ML-r2SCAN gives the (1 0 3) surface plane of orthorhombic Th2NiZn3 (Immm, no. 71) a work function of 3.47 eV.
ML-r2SCAN gives the (1 1 0) surface plane of tetragonal Zr5Cu4 (I4/mmm, no. 139) a work function of 3.89 eV.
ML-r2SCAN predicts that the (1 1 0) surface plane of orthorhombic Mn3GaSb3 (Pnma, no. 62) has a work function of 4.51 eV.
ML-r2SCAN gives the (0 1 0) surface plane of orthorhombic PrRh2Pt4 (Pnma, no. 62) a work function of 4.38 eV.
ML-r2SCAN predicts that the (01-15) surface plane of rhombohedral HfAuGa2Al2 (R-3m, no. 166) has a work function of 4.33 eV.
ML-r2SCAN predicts that the (0 0 1) surface plane of monoclinic Ag2Au2Ga (C2/m, no. 12) has a work function of 4.51 eV.
ML-r2SCAN gives the (1 0 1) surface plane of monoclinic Zr5Hf (C2/m, no. 12) a work function of 3.84 eV.
ML-r2SCAN gives the (3 3 1) surface plane of cubic NbFePd2Au2 (P-43m, no. 215) a work function of 4.62 eV.
ML-PBEsol gives the (1 3 1) surface plane of monoclinic GeNbTe6 (C2/m, no. 12) a work function of 4.53 eV.
ML-r2SCAN gives the (102) surface of TcFe3Si8 (P4/mmm) a work function of 4.78 eV.
ML-r²SCAN+rVV10 predicts that the (0001) surface plane of hexagonal NaTl (P63/mmc, no. 194) has a work function of 2.34 eV.
ML-r2SCAN predicts that the (2 1 1) surface plane of cubic Co7Ti (Fm-3m, no. 225) has a work function of 4.34 eV.
ML-PBEsol gives the (30-31) surface plane of hexagonal RuB2 (P6/mmm, no. 191) a work function of 5.05 eV.
ML-r2SCAN gives the (20-21) surface of TaCoSi2GeW2 (P-6m2) a work function of 4.57 eV.
ML-r2SCAN predicts that the (10-1) surface of RhPtSi (P21/m) has a work function of 4.96 eV.
ML-r²SCAN+rVV10 predicts that the (010) surface of RbMnUSe3 (Cmcm) has a work function of 1.95 eV.
ML-PBEsol gives the (0001) surface of Zr2Sn2C (P-3m1) a work function of 5.08 eV.
ML-r2SCAN predicts that the (1 2 1) surface plane of orthorhombic ordered SrGa1.5Al2.5 (Ibam, no. 72) has a work function of 3.78 eV.
ML-PBEsol gives the (1 0 3) surface plane of orthorhombic Y2Pd2Sn (Immm, no. 71) a work function of 3.74 eV.
ML-r2SCAN predicts that the (1 1 0) surface plane of cubic CaFeCuSb (F-43m, no. 216) has a work function of 3.10 eV.
ML-r2SCAN predicts that the (2 1 0) surface plane of orthorhombic CaPtGe (Pnma, no. 62) has a work function of 3.40 eV.
ML-r²SCAN+rVV10 gives the (1 1 3) surface plane of tetragonal ZrMoSi6 (P4/mmm, no. 123) a work function of 4.40 eV.
ML-r2SCAN predicts that the (110) surface of YZr3N4 (Pm-3m) has a work function of 2.09 eV.
ML-r2SCAN predicts that the (1 1 0) surface plane of tetragonal Nb2CrMn5B2 (P4/mbm, no. 127) has a work function of 4.19 eV.